# Machine-learning estimates (not first-principles results)

LiAlSeS in Cc
functional: ML-DFT-r2SCAN
α<sub>h</sub>: 1.52

YGeO<sub>3</sub>(NO<sub>3</sub>) in Cmce
functional: ML-r2SCAN+rVV10 and r2SCAN
α<sub>h</sub>: 6.4

Ga2SbAs in I-42d
functional: ML-r2SCAN+rVV10 and r2SCAN
α<sub>h</sub>: 0.086

BaSb2O4 in C2
functional: ML-r2SCAN+rVV10 and r2SCAN
α<sub>h</sub>: 5.9

NiSO<sub>4</sub> in Cmcm
functional: ML-DFT-r2SCAN
α<sub>h</sub>: 3.4

Ca<sub>5</sub>Sc<sub>2</sub>Zn<sub>3</sub>In<sub>2</sub>S<sub>14</sub> in P-1
functional: ML-DFT-r2SCAN
α<sub>h</sub>: 2.21

RbNaLaTaO5 in P4/nmm, #129
functional: ML-DFT-r2SCAN
α<sub>h</sub>: 6.9

BaZn<sub>2</sub>N<sub>2</sub> in P-3m1
functional: ML-DFT-r2SCAN
α<sub>h</sub>: 1.09

KTi2Al8NO17 in C2/m, #12
functional: ML-DFT-r2SCAN
α<sub>h</sub>: 9.8

BaSrIn<sub>2</sub>Ge<sub>2</sub>H<sub>2</sub> in P3m1
functional: ML-DFT-r2SCAN
α<sub>h</sub>: 0.34

SmV<sub>2</sub>O<sub>6</sub>(IO<sub>3</sub>) in Pbcm
functional: ML-DFT-r2SCAN
α<sub>h</sub>: 6.1

Rb5AuF4 in Cm
functional: ML-DFT-r2SCAN
α<sub>h</sub>: 13.3

SrSe2O5 in P21/c
functional: ML-DFT-r2SCAN
α<sub>h</sub>: 8.5

AlHSe in P42/mmc
functional: ML-DFT-r2SCAN
α<sub>h</sub>: 1.16

Li2Se in Fm-3m
functional: ML-r2SCAN+rVV10 and r2SCAN
α<sub>h</sub>: 2.03

Ba<sub>2</sub>HgSe<sub>2</sub> in P4/nmm
functional: ML-r2SCAN+rVV10 and r2SCAN
α<sub>h</sub>: 2.24